## orthorhombic Hf3AlN(001)/trigonal Ge3N4(10-10) Schottky contact
ML-r2SCAN+rVV10 with HSE06 band edges results
remark: this method failed a lab check
electron barrier: 1.13 eV

## hexagonal Ru(0001)/cubic NaBr(100) Schottky contact
ML-r2SCAN+rVV10 with HSE06 band edges results
remark: this method failed a lab check
electron barrier: 1.68 eV

## P6/mmm LaGa2(10-12) on I-42m Cu2CdSnS4(001)
ML-r2SCAN+rVV10 with HSE06 band edges results
remark: this method failed a lab check
electron barrier: 0.29 eV

## hexagonal Ti(10-10)/tetragonal PbTiO3(100) Schottky contact
ML-r2SCAN+rVV10 with HSE06 band edges results
remark: this method failed a lab check
electron barrier: 0.26 eV